Neural-network predictions for real and hypothetical materials (not calculations).

ML-DFT (r2SCAN) predicts that LiBiPd2O4 [P4/nmm] (remark: without LO-TO splitting) has a maximum zone-center phonon frequency (no LO-TO splitting) of 624 cm^-1.